Estimates for ideal, clean interfaces

We ran ML-r²SCAN+rVV10 on hexagonal Hf3Al3C5 (0001) on fcc Au (100) and found that its work of separation is 3.3 J/m².
We ran ML-r²SCAN+rVV10 on the Au (111)/PdSi (011) (MnP structure) interface (remark: this method has passed no lab check, and failed one on pairs that react) and found that its work of separation is 2.4 J/m².
We ran ML-r²SCAN+rVV10 on δ-Ni2Si (100) on B2 YAg (110) and found that its work of separation is 3.4 J/m².
We ran ML-r²SCAN+rVV10 on the Y (0001)/N-terminated TaN (11−21) (ε-TaN structure) interface (remark: this method has passed no lab check, and failed one on pairs that react) and found that its work of separation is 3.8 J/m².
When R-3m Sb(01-15) on I41/a CaMoO4(112) is calculated with ML-r²SCAN+rVV10 (remark: this method failed a lab check: work of separation), the work of separation is 0.3 J/m².
We ran ML-r²SCAN+rVV10 on α2-Ti3Al (20-21) on fcc Ag (111) and found that its work of separation is 2.9 J/m².
We ran ML-r²SCAN+rVV10 on fcc Au (111) on tetragonal BaTe3 (100) (remark: this method failed a lab check: work of separation) and found that its work of separation is 0.9 J/m².
When F-43m SiC(110) on P213 FeSi(110) is calculated with ML-r²SCAN+rVV10, the work of separation is 4.2 J/m².
We ran ML-r²SCAN+rVV10 on perovskite Ti3AlC (110) on fcc Pd (111) and found that its work of separation is 5.4 J/m².
We ran ML-r²SCAN+rVV10 on R-3c Ti2O3(0001) on Pm-3m TbHg(100) and found that its work of separation is 2.9 J/m².
We ran ML-r²SCAN+rVV10 on L12 ThRh3 (110) on rhombohedral BiFeO3 (11-20) (remark: this method failed a lab check: work of separation) and found that its work of separation is 3.6 J/m².
When PuBr3-type DyCl3 (010) on rhombohedral Cs2O (0001) is calculated with ML-r²SCAN+rVV10, the work of separation is 0.5 J/m².
When rhombohedral Bi2GeTe4 (0001) on scheelite CaWO4 (001) is calculated with ML-r²SCAN+rVV10, the work of separation is 0.3 J/m².
When rock-salt PaAs (100) on fcc Au (110) is calculated with ML-r²SCAN+rVV10, the work of separation is 2.2 J/m².
We ran ML-r²SCAN+rVV10 on the TiN (001)/Re-terminated ReB2 (0001) (rhenium diboride structure) interface (remark: this method has passed no lab check, and failed one on pairs that react) and found that its work of separation is 3 J/m².
When the Ir (111)/ZrC (110) (rock salt structure) interface is calculated with ML-r²SCAN+rVV10 (remark: this method has passed no lab check, and failed one on pairs that react), the work of separation is 4.9 J/m².
When Co(0001) on YAlO3(010) (orthorhombic perovskite structure) is calculated with ML-r²SCAN+rVV10 (remark: this method failed a lab check: a work of adhesion's change between two substrates), the work of separation is 2 J/m².